* NbInPd2O6 in C2/m: ML-r2SCAN+U electron density of states mass 1.86 m_e
* Pb2Br3Cl in C2/m: ML-r2SCAN+rVV10 electron density of states mass 0.84 m_e
* Ni4UNa4O16 in I41/a: ML-r2SCAN+U electron density of states mass 7.3 m_e
* C10H18Ca2N4O10 in P-1: ML-r2SCAN+rVV10 electron density of states mass 9.4 m_e
* Ce3AgNa2S6 in C2/m: ML-DFT (r2SCAN) electron density of states mass 8.3 m_e
* KRbTl2I2Br2 in P-1: ML-r2SCAN+rVV10 electron density of states mass 1.11 m_e
* Fe2In2KCsCl16 in C2/m: ML-r2SCAN+U+rVV10 electron density of states mass 5.6 m_e
* Sr2BaK3Sb2As in Amm2: ML-r2SCAN+rVV10 electron density of states mass 0.35 m_e
* C6H6MgN10O2S in P-1: ML-r2SCAN+rVV10 electron density of states mass 9.3 m_e
* CdZnF4 in I41/a: ML-DFT (r2SCAN) electron density of states mass 0.42 m_e
* Ge13H11P3O2 in P-1: ML-r2SCAN+rVV10 electron density of states mass 1.72 m_e
* Fe2Cs6O7 in P21/c: ML-r2SCAN+U electron density of states mass 13.2 m_e